Machine-learning estimates, not calculations

{"formula": "o-hafnium dioxide", "sg": "No. 29", "case": "Na–vacancy defect pair (Na_Hf–V_O)", "xc": "ML-HSE", "remark": "shallow levels aren't counted", "charge-state transition level (3−/2−) referenced to the VBM [eV]": 5.04}
{"formula": "alpha-quartz silicon dioxide", "sg": "No. 154", "case": "Ga–I defect pair (Ga_Si–I_O)", "xc": "ML-predicted HSE", "remark": "shallow levels aren't counted", "charge-state transition level (0/+) referenced to the VBM [eV]": 1.96}
{"formula": "4H-carborundum", "sg": "No. 186", "case": "Ni–O defect pair (Ni_C–O_Si)", "xc": "surrogate HSE", "remark": "shallow levels aren't counted", "acceptor ionization energy (−/0) [eV]": 2.06}